Approximate values from a learned model for known or invented materials

When Nb3Ir on CdS(10-10) is calculated with ML-r2SCAN meta-GGA, the interfacial energy σ is 0.59 J m-2.
When a RhSi contact on BeTe(110) is calculated with ML-r2SCAN meta-GGA, the interfacial energy σ is 1.51 J m-2.
We ran ML-r2SCAN meta-GGA on an ErPt3 contact on GaSb(110) and found that its interfacial energy σ is 0.24 J m-2.
We ran ML-r2SCAN meta-GGA on a Zr2Rh contact on GaN(10-10) and found that its interfacial energy σ is -0.74 J m-2.
When a ScAu contact on InAlAs2(001) is calculated with ML-r2SCAN meta-GGA, the interfacial energy σ is -0.02 J m-2.
We ran ML-r2SCAN meta-GGA on a Ta2C contact on c-BN(001) and found that its interfacial energy σ is 3.90 J m-2.
When a ZrZn2 contact on Si(110), with segregated Ba is calculated with ML-r2SCAN meta-GGA, the interfacial energy σ is 0.35 J m-2.
When ZrOs on ZnO(10-10) is calculated with ML-r2SCAN meta-GGA, the interfacial energy σ is -1.21 J m-2.
When a Mo2B contact on 6H-SiC(000-1) is calculated with ML-r2SCAN meta-GGA, the interfacial energy σ is 2.49 J m-2.
We ran ML-r2SCAN meta-GGA on Ti3Pt5 on AlSb(001) and found that its interfacial energy σ is 0.41 J m-2.
We ran ML-r2SCAN meta-GGA on an Ir2P contact on Ge(110) and found that its interfacial energy σ is 0.62 J m-2.
When a NiAs2 contact on BP(110) is calculated with ML-r2SCAN meta-GGA, the interfacial energy σ is 1.75 J m-2.
When V3B2 on ZnS(110) is calculated with ML-r2SCAN meta-GGA, the interfacial energy σ is 1.42 J m-2.
When a Ni2Ge contact on GaN(0001) is calculated with ML-r2SCAN meta-GGA, the interfacial energy σ is 1.69 J m-2.
When a ScGa3 contact on CdS(0001) is calculated with ML-r2SCAN meta-GGA, the interfacial energy σ is -0.80 J m-2.
When a Co2Si contact on Si(110), with segregated Pt is calculated with ML-r2SCAN meta-GGA, the interfacial energy σ is 0.21 J m-2.